Estimates, from a fitted model

The ML-estimated band gap of CsH₃O₆S₂ is 6.79 electronvolts (room temperature).
In contrast, BiLuSe3 has an ML-estimated band gap of 0.64 eV.
Lab notebook, p. 12: Sr2.55Ca0.45CoNbO7, ML-estimated band gap = 2.04 eV
Re: ML-estimated bandgap of Ca₂Cd₀.₂Zn₀.₈As₂
It's 1.43 eV.
Sr3Ce3Mg2Te3O17 is characterized by an ML-estimated E_g of 2.45 eV.
SbF5 shows an ML-estimated band gap of around 6.55 eV.
Key facts about CdNaAgGeS₄
• ML-estimated band gap: 2.40 eV
Quick answer: CoBaSeO has a room-temperature ML-estimated band gap of 1.35 electron volts.
By comparison, the ML-estimated band gap E_g of Zn5.49Sn0.51GaO8 is 3.1 eV.
Recall that the ML-estimated band gap E_g of BiYSeSO is 0.31 eV.
Room-temperature ML-estimated fundamental band gap of Li₂.₇Cs₀.₃N (P6/mmm, no. 191): 2.78 eV
Bear in mind that Cu2MgP2O6 has an ML-estimated band-gap energy of 3.21 electron volts.